At the ML-r2SCAN level, Ho8Mg2SbIr6Rh9 (P4/mmm) shows a best-axis ρλ of 15.5 ×10⁻¹⁶ Ω m².
According to ML-r2SCAN, TiAg2Ir3 (Cmmm) has a best-axis ρλ of 8.4 ×10⁻¹⁶ Ω m².
According to ML-r2SCAN, CaRu2Cu10 (Cmcm) has a best-axis ρλ of 13.9 ×10⁻¹⁶ Ω m².
According to ML-r2SCAN, Mn8Zn15Cu5 (C2/c) has a best-axis ρλ of 18.0 ×10⁻¹⁶ Ω m².
At the ML-r2SCAN level, Sc3Fe3Cu3Pd11 (Amm2) shows a best-axis ρλ of 16.0 ×10⁻¹⁶ Ω m².
According to ML-r2SCAN, LaZn3Ga3 (P21/m) has a best-axis ρλ of 17.1 ×10⁻¹⁶ Ω m².
According to ML-r2SCAN+U, FeIO2 (R-3m) has a best-axis ρλ of 15.9 ×10⁻¹⁶ Ω m².
At the ML-r2SCAN level, La8In3Sn (Pmmn) shows a best-axis ρλ of 33.2 ×10⁻¹⁶ Ω m².
At the ML-r2SCAN level, Ni2SbAs3 (Pm) shows a best-axis ρλ of 13.2 ×10⁻¹⁶ Ω m².
At the ML-r2SCAN level, Sr2ScPd (Amm2) shows a best-axis ρλ of 22.4 ×10⁻¹⁶ Ω m².
According to ML-r2SCAN, Zr3PdZn8 (P21212) has a best-axis ρλ of 20.4 ×10⁻¹⁶ Ω m².
At the ML-r2SCAN level, BaAuZn (Pnma) shows a best-axis ρλ of 15.6 ×10⁻¹⁶ Ω m².
According to ML-r2SCAN, La5Ru2Pd (I4/mcm) has a best-axis ρλ of 20.9 ×10⁻¹⁶ Ω m².
At the ML-r2SCAN level, Sn8MgZn2 (C2/m) shows a best-axis ρλ of 15.3 ×10⁻¹⁶ Ω m².
According to ML-r2SCAN, Sr2Cu3Zn4In (P-4m2) has a best-axis ρλ of 10.7 ×10⁻¹⁶ Ω m².
According to ML-r2SCAN, Ba9Ca2In9Sn2Au7 (C2/m) has a best-axis ρλ of 22.4 ×10⁻¹⁶ Ω m².
At the ML-r2SCAN level, HfZr4Mo5 (P4/mmm) shows a best-axis ρλ of 5.65 ×10⁻¹⁶ Ω m².
According to ML-r2SCAN, HfTaLa (Imma) has a best-axis ρλ of 11.2 ×10⁻¹⁶ Ω m².
At the ML-r2SCAN level, Ti6WCo5 (Immm) shows a best-axis ρλ of 14.1 ×10⁻¹⁶ Ω m².
At the ML-r2SCAN level, Mg5Au2Ga (Pbam) shows a best-axis ρλ of 14.2 ×10⁻¹⁶ Ω m².
According to ML-r2SCAN, Ta2Co (P4/mmm) has a best-axis ρλ of 10.4 ×10⁻¹⁶ Ω m².
According to ML-r2SCAN, Ta3Cd (P4/nmm) has a best-axis ρλ of 8.9 ×10⁻¹⁶ Ω m².
According to ML-r2SCAN, ScZr2Ta9 (R-3m) has a best-axis ρλ of 11.0 ×10⁻¹⁶ Ω m².
At the ML-r2SCAN level, Eu3In2P4 (C2/c) shows a best-axis ρλ of 359 ×10⁻¹⁶ Ω m².
At the ML-r2SCAN level, V6GeMo (Amm2) shows a best-axis ρλ of 9.1 ×10⁻¹⁶ Ω m².
At the ML-r2SCAN level, Y3PdZn8 (R3m) shows a best-axis ρλ of 19.0 ×10⁻¹⁶ Ω m².
At the ML-r2SCAN level, La2Ir4PtP3 (P-4m2) shows a best-axis ρλ of 19.4 ×10⁻¹⁶ Ω m².
According to ML-r2SCAN, Ir4Al3Ga (I4/mmm) has a best-axis ρλ of 18.0 ×10⁻¹⁶ Ω m².
According to ML-r2SCAN, V2GaC (R-3m) has a best-axis ρλ of 9.8 ×10⁻¹⁶ Ω m².
At the ML-r2SCAN level, Hf24Au7N9 (Cmcm) shows a best-axis ρλ of 16.7 ×10⁻¹⁶ Ω m².
At the ML-r2SCAN level, La2Cu (Pnma) shows a best-axis ρλ of 18.2 ×10⁻¹⁶ Ω m².
At the ML-r2SCAN level, LaAl25Ru2Au9 (Pnma) shows a best-axis ρλ of 15.4 ×10⁻¹⁶ Ω m².